Approximate values: calculated results with some random noise added.

With approximate r2SCAN, the lowest energy found at a separation of 4.26 Å relative to the nearest-neighbor pair (charge state +3) for the Nb_Sn–V_O center in rutile tin dioxide (P4_2/mnm) is about -0.07 eV.
Applied to the Ti_Hf–N_i center in baddeleyite-type hafnium oxide (remark: Ti_Hf–N_i can rearrange into a lower defect), approximate HSE06 gives the metastable (+/0) defect level above the top of the valence band as about 2.7 eV.
Using approximate PBE0, we find that the complex binding energy ((Al_Hf-V_O)[0] formed from Al_Hf[-] + V_O[+], positive if bound) for Al on Hf's site next to a vacancy of O in HfO2 (Pca21) is 0.74 eV.
The entry for Ga on Sn's site next to Y on Sn's site in alpha-SnO (P4/nmm) records the approximate r2SCAN metastable (+/0) defect level above the top of the valence band as -0.21 eV.
For the Sr_Hf–Sr_Hf center in monoclinic hafnium oxide, we find the approximate r2SCAN lowest energy found at a separation of 4.54 Å relative to the nearest-neighbor pair (charge state -4) to be -0.19 eV.
Approximate r2SCAN (Ansatz, on VASP's structure) electron injection barrier shift for the Si0.5Ge0.5/amorphous Ti0.50(Si,Ge)0.50 interface (sample 13) with Sn in place of Si at site 1 of layer 4 (neighboring atoms: 2 Ge and 2 Si): -0.1 eV.
Estimated migration barrier for 3D diffusion for diffusion of interstitial phosphorus in bixbyite scandium oxide (Ia-3, +5 charge state) (remark: r2SCAN's barrier changed by -0.66 eV from the smaller supercell to the larger, so it may not be converged in the cell's size) (approximate r2SCAN): about 2.5 eV.
When the Si0.5Ge0.5/Si(001) heterojunction with Cu incorporated interstitially at the interface (1.69×10¹⁴ per cm²) (remark: another sort of site lies lower; the alloy is an ordered stand-in) is treated with approximate HSE06, the segregation energy E_seg from the Si0.5Ge0.5 interior is about -0.22 eV.
Evaluating the valence band lineup (AlAs measured from LaGaO3) for Pnma lanthanum gallate (100) covered by F-43m aluminum arsenide (110) with approximate r2SCAN+rVV10 with HSE06 band edges gives about 4.18 eV.
If you need the ΔE_seg (bulk Si → interface) for an interfacial Al_Ge or Al_Si defect in the Si0.5Ge0.5/Si(111) heterostructure (1.95×10¹⁴ per cm²) (remark: the alloy is an ordered stand-in), approximate r2SCAN gives -0.24 eV.
The approximate r2SCAN (VASP, relaxed, k points: 4) result for the electron injection barrier shift of the Ga-for-Si substitution in layer 2 of a-Ti0.50Si0.50/Si interface sample 7 (site 2, NN: 1 Ti + 4 Si) is 0.1 eV.
Evaluating the (0/-) defect level above the top of the valence band for the C_N–V_N center in wurtzite aluminum nitride (P6_3mc) with approximate r2SCAN gives about 3.8 eV.
For a system consisting of I4/mmm Hf3Te2(001) on P42/mcm AgTaF6(001) (remark: this method failed a lab check: work of separation), the approximate r2SCAN+rVV10 work of separation (WoS) is 0.31 J/m2.
System: the interface of indium phosphide with aluminum arsenide, (001) orientation, at the in-plane lattice constant of In0.5Al0.5P; functional: approximate HSE06 + SOC; conduction band lineup (AlAs measured from InP): about 0.34 eV.
